Properties predicted by machine learning for possibly hypothetical materials (not simulated directly).

Compound, Space group, Theory, Result
rhombohedral Zr3Al2Ir4Ru2, R3, "ML-r²SCAN, quasi-harmonic to first order", mean linear thermal expansion coefficient at 300 K from r2SCAN 7 ×10⁻⁶ K⁻¹
rhombohedral KIr2O4, R-3m, "ML-r²SCAN, quasi-harmonic to first order", mean linear thermal expansion coefficient at 300 K from r2SCAN 10 ×10⁻⁶ K⁻¹
monoclinic Sr2TiO4, P21/c, ML-r2SCAN meta-GGA, mean linear CTE at 300 K 11 ×10⁻⁶ K⁻¹
orthorhombic MnGa, Cmcm, "ML-r²SCAN, quasi-harmonic to first order", mean linear thermal expansion coefficient at 300 K from r2SCAN 19 ×10⁻⁶ K⁻¹
hexagonal ZrTa3Ge3, P-6m2, "ML-r²SCAN, quasi-harmonic to first order", mean linear thermal expansion coefficient at 300 K from r2SCAN 7 ×10⁻⁶ K⁻¹
cubic Co28Ni, I-43m, "ML-r²SCAN, quasi-harmonic to first order", mean linear thermal expansion coefficient at 300 K from r2SCAN 12 ×10⁻⁶ K⁻¹
InB4, Pnma, "ML-r²SCAN+rVV10, quasi-harmonic to first order", mean linear thermal expansion coefficient at 300 K from r2SCAN 7 ×10⁻⁶ K⁻¹
tetragonal ThOs2P2, P4/nmm, ML-r2SCAN meta-GGA, mean linear CTE at 300 K 7 ×10⁻⁶ K⁻¹
WSr2, Pmn21, ML-r²SCAN+rVV10, mean linear CTE at 300 K 14 ×10⁻⁶ K⁻¹
triclinic Te27Mo4RhPb15, P1, ML-r2SCAN meta-GGA, mean linear CTE at 300 K 17 ×10⁻⁶ K⁻¹
hexagonal TiTa2, P6/mmm, ML-r2SCAN meta-GGA, mean linear CTE at 300 K 6 ×10⁻⁶ K⁻¹
Sr5Al2Ni4Hg2, P31m, "ML-r²SCAN, quasi-harmonic to first order", mean linear thermal expansion coefficient at 300 K from r2SCAN 17 ×10⁻⁶ K⁻¹
monoclinic C16H16N2, Cc, "ML-r²SCAN, quasi-harmonic to first order", mean linear thermal expansion coefficient at 300 K from r2SCAN 23 ×10⁻⁶ K⁻¹
monoclinic ZnGaS2, Cc, ML-r2SCAN meta-GGA, mean linear CTE at 300 K 8 ×10⁻⁶ K⁻¹
tetragonal LaAlGe, I41md, "ML-r²SCAN, quasi-harmonic to first order", mean linear thermal expansion coefficient at 300 K from r2SCAN 11 ×10⁻⁶ K⁻¹
monoclinic KTa3O8, P21/c, "ML-r²SCAN, quasi-harmonic to first order", mean linear thermal expansion coefficient at 300 K from r2SCAN 8 ×10⁻⁶ K⁻¹
rhombohedral ScMnZn17, R3m, "ML-r²SCAN, quasi-harmonic to first order", mean linear thermal expansion coefficient at 300 K from r2SCAN 20 ×10⁻⁶ K⁻¹
V3SnN, Cmcm, ML-r2SCAN meta-GGA, mean linear CTE at 300 K 10 ×10⁻⁶ K⁻¹
monoclinic Ba16Eu2Ga7O9, C2/m, ML-r2SCAN meta-GGA, mean linear CTE at 300 K 16 ×10⁻⁶ K⁻¹
orthorhombic La2SiO4Se, Pbcm, ML-r2SCAN meta-GGA, mean linear CTE at 300 K 10 ×10⁻⁶ K⁻¹
Zr2Ti9GeN12, Pnma, "ML-r²SCAN, quasi-harmonic to first order", mean linear thermal expansion coefficient at 300 K from r2SCAN 9 ×10⁻⁶ K⁻¹
LaEr3PaCo3C5, C2, "ML-r²SCAN, quasi-harmonic to first order", mean linear thermal expansion coefficient at 300 K from r2SCAN 6 ×10⁻⁶ K⁻¹
trigonal CuMgCoO3, P3m1, ML-r²SCAN+U, mean linear CTE at 300 K 7 ×10⁻⁶ K⁻¹
cubic Mn3SiC, Fd-3m, ML-r2SCAN meta-GGA, mean linear CTE at 300 K 10 ×10⁻⁶ K⁻¹
tetragonal MnPt4, I4/m, "ML-r²SCAN, quasi-harmonic to first order", mean linear thermal expansion coefficient at 300 K from r2SCAN 10 ×10⁻⁶ K⁻¹
tetragonal Sr4Cd2N, I41/amd, "ML-r²SCAN, quasi-harmonic to first order", mean linear thermal expansion coefficient at 300 K from r2SCAN 17 ×10⁻⁶ K⁻¹
HfZrMnRu, P4mm, ML-r2SCAN meta-GGA, mean linear CTE at 300 K 9 ×10⁻⁶ K⁻¹
Ir2PdGe, P4/mbm, "ML-r²SCAN, quasi-harmonic to first order", mean linear thermal expansion coefficient at 300 K from r2SCAN 9 ×10⁻⁶ K⁻¹
tetragonal Ti4GaB8W4, P4/nmm, "ML-r²SCAN, quasi-harmonic to first order", mean linear thermal expansion coefficient at 300 K from r2SCAN 6 ×10⁻⁶ K⁻¹
orthorhombic Cu2SiSe2S, Cmc21, "ML-r²SCAN+rVV10, quasi-harmonic to first order", mean linear thermal expansion coefficient at 300 K from r2SCAN 10 ×10⁻⁶ K⁻¹
cubic La3InN, Pm-3m, "ML-r²SCAN, quasi-harmonic to first order", mean linear thermal expansion coefficient at 300 K from r2SCAN 9 ×10⁻⁶ K⁻¹
AsNbO3, Pnma, ML-r2SCAN meta-GGA, mean linear CTE at 300 K 7 ×10⁻⁶ K⁻¹